Surrogate-model predictions

Pm-3m SrHg(111) on top of Pm-3m LaMg(100) | surrogate r2SCAN+rVV10 | interfacial work of separation: 1.49 J m⁻²
Pm-3n Mo3Ge(110) on top of Pnma Fe3C(010) | surrogate r2SCAN+rVV10 | interfacial work of separation: 4.98 J m⁻²
Pm-3m PrB6(111) on top of Pm-3m Ti3InN(111) | surrogate r2SCAN+rVV10 | interfacial work of separation: 3.54 J m⁻²
Pmmn CuTe(001) on top of Cmc21 MoP2(010) | surrogate r2SCAN+rVV10 | interfacial work of separation: 0.34 J m⁻²
Ir(111) bonded to MgO(110) | surrogate r2SCAN+rVV10 (remark: this method failed a lab check: a work of adhesion's change between two substrates) | interfacial work of separation: 2.16 J m⁻²
I-43d Cu15Si4(100) on top of I41md NbP(001) | surrogate r2SCAN+rVV10 | interfacial work of separation: 3.89 J m⁻²
Cd(0001) bonded to LaAlO3(10−10) | surrogate r2SCAN+rVV10 (remark: this method failed a lab check: a work of adhesion's change between two substrates) | interfacial work of separation: 0.51 J m⁻²
Pm-3m Sr3SnO(100) on top of Pm-3m ScAl3(100) | surrogate r2SCAN+rVV10 | interfacial work of separation: 1.4 J m⁻²
Pm-3n V3Sn(100) on top of Fm-3m SrSe(100) | surrogate r2SCAN+rVV10 (remark: this method failed a lab check: work of separation) | interfacial work of separation: 0.98 J m⁻²
Im-3m Na(100) on top of P213 CoSi(110) | surrogate r2SCAN+rVV10 | interfacial work of separation: 1.51 J m⁻²
P-6m2 WN(10-10) on top of R-3m RbHoSe2(10-14) | surrogate r2SCAN+rVV10 (remark: this method failed a lab check: work of separation) | interfacial work of separation: 0.52 J m⁻²
Pmn21 Cu2HgSiS4(010) on top of C2/c Nb2O5(001) | surrogate r2SCAN+rVV10 | interfacial work of separation: 0.48 J m⁻²
I41md NbP(001) on top of F-43m YNiBi(110) | surrogate r2SCAN+rVV10 (remark: this method failed a lab check: work of separation) | interfacial work of separation: 2.85 J m⁻²
P213 PtAl(110) on top of P-62m TaN(11-20) | surrogate r2SCAN+rVV10 | interfacial work of separation: 2.02 J m⁻²
P6222 TaGe2(10-11) on top of Pbcn Mo2C(010) | surrogate r2SCAN+rVV10 | interfacial work of separation: 3.7 J m⁻²
Cr(110) bonded to LaOCl(001) | surrogate r2SCAN+rVV10 (remark: this method failed a lab check: a work of adhesion's change between two substrates) | interfacial work of separation: 0.74 J m⁻²